melilite-type Sm$_{2}$Be$_{2}$GeO$_{7}$ was studied in ML-r²SCAN shifted to the HSE06 gap, where its refractive index at long wavelengths equals 1.85.

CsMg$_{2}$Nb$_{3}$O$_{10}$ [P4/mmm] was studied in ML-r²SCAN shifted to the HSE06 gap, where its refractive index at long wavelengths equals 1.97.